{"formula": "Hf2P2Sc", "sg": "P-1, triclinic", "xc": "ML-r²SCAN", "unscreened plasma frequency [eV]": 2.51}
{"formula": "F6HgRe", "sg": "P3_112, trigonal", "xc": "ML-r2SCAN+rVV10", "rigidity modulus [GPa]": 7.5}
{"formula": "a-TaAlSiSrOx (Ta:Al:Si:Sr = 70:17:8:5)", "xc": "ML-HSE06", "remark": "a learned potential made the glass", "predicted band gap including tail states [eV]": 4.75}
{"formula": "Mo2V2W (1 3 1) surface", "sg": "C2/m, monoclinic", "xc": "ML-r²SCAN", "work function Φ [eV]": 4.65}
{"formula": "a-Ge–Te–Se (26 at.% Ge, 35 at.% Te and 39 at.% Se)", "xc": "ML-r2SCAN with HSE06's shift", "remark": "a learned potential made the glass; this method failed a lab check", "predicted Tauc bandgap Eg [eV]": 0.97}
{"formula": "monoclinic LaVO4(001) with a tetragonal Nb4O5(100) overlayer", "xc": "ML-r2SCAN+rVV10", "remark": "this method failed a lab check", "ideal work of separation [J m⁻²]": 2.09}
{"formula": "a-Hf–Ga–Se (31 at.% Hf, 27 at.% Ga and 42 at.% Se)", "xc": "ML-r2SCAN+rVV10", "remark": "a learned potential made the glass", "formation energy per atom [eV per atom]": -0.89}
{"formula": "amorphous SiO2–HfO2 dielectric stack incorporating a layer of Y–Th–O with cation fractions of 75% Y and 25% Th", "xc": "ML-r²SCAN", "remark": "a learned potential made the glass; this method failed a lab check; the HfO2 is largely crystalline", "ΔVth [V]": -0.380}
{"formula": "Y2NiSn6", "sg": "Amm2", "case": "Y migration by the interstitial mechanism, path: the easiest", "xc": "ML-r2SCAN on a learned potential's paths", "migration barrier [eV]": 0.93}
{"formula": "amorphous zirconium tungsten germanium oxide (W/(Zr+W+Ge) = 0.12, Ge/(Zr+W+Ge) = 0.05)", "xc": "ML-r2SCAN with HSE06's shift", "remark": "a learned potential made the glass; this method failed a lab check", "predicted Tauc bandgap Eg [eV]": 4.38}
{"formula": "crystalline Mo3TaN4 on amorphous HfSiO4", "xc": "ML-r²SCAN", "remark": "a learned potential made the glass", "unrelaxed interfacial separation energy per unit area [J m⁻²]": 1.28}
{"formula": "Sr2Zn2O2SeS", "sg": "P3m1", "case": "Pr on Sr's site", "xc": "ML-HSE06", "remark": "further charges may be stable; 4f levels left out", "(1+/0) thermodynamic transition level above the valence band edge [eV]": 3.11}
{"formula": "LaNaSe6Sr4", "sg": "I4_1/amd, tetragonal", "case": "temperature: 300", "xc": "ML-r²SCAN", "direction-averaged phonon thermal conductivity of the isotopically pure crystal at 300 K from the Boltzmann transport equation with r2SCAN [W/m·K]": 5.8}
{"formula": "InGaP2 channel with an amorphous Ti0.6Hf0.4O2 dielectric", "xc": "ML-r2SCAN with hybrid band edges", "remark": "a learned potential made the glass; this method failed a lab check", "conduction band discontinuity (insulator minus the semiconductor) [eV]": 0.94}
{"formula": "AsCoTe", "sg": "Pmn2_1, orthorhombic", "xc": "ML-r²SCAN", "compression modulus [GPa]": 111}
{"formula": "C2Ce4MnN5Ta2 (1 0 1) surface", "sg": "Imma, orthorhombic", "xc": "an ML model of the study of adsorption in HSE06+D4 (starting from r2SCAN's structures)", "E_ads(H) from HSE06+D4 [eV]": -1.01}
{"formula": "AcLa3Nb12O36", "sg": "C2/c, monoclinic", "xc": "ML-HSE06", "optical dielectric constant": 4.78}
{"formula": "Si", "sg": "P6_3/mmc, hexagonal", "case": "substitutional Sb (SbSi)", "xc": "ML-r2SCAN with HSE06 band edges", "remark": "further charges may be stable", "(1+/0) thermodynamic transition level above the valence band edge [eV]": 0.90}
{"formula": "B10In2Nd2O15Te6", "sg": "I4_1/a, tetragonal", "case": "Si substituting for B (SiB)", "xc": "ML-r2SCAN with HSE06 band edges", "remark": "further charges may be stable; 4f levels left out", "(1+/0) thermodynamic transition level above the valence band edge [eV]": 1.48}
{"formula": "KRbTl2Te4", "sg": "I422", "xc": "ML-r2SCAN+rVV10", "rigidity modulus [GPa]": 11.2}
{"formula": "BaVFeO10", "sg": "I41/a", "case": "at 300 K", "xc": "ML-r²SCAN", "lattice thermal conductivity without isotope scattering [W/m·K]": 1.61}
{"formula": "NbSe2–ML SnS interface", "xc": "ML-r2SCAN+rVV10 with HSE06 band edges", "remark": "this method failed a lab check", "n-type barrier height [eV]": 1.87}
{"formula": "F-43m VFeSb(110) on P63mc ZnO(11-20)", "xc": "ML-r2SCAN+rVV10", "remark": "this method failed a lab check", "ideal work of separation [J m⁻²]": 1.83}
{"formula": "ErS7TeW6", "sg": "R-3, rhombohedral", "xc": "ML-r²SCAN", "formation energy from the elements [eV per atom]": -0.80}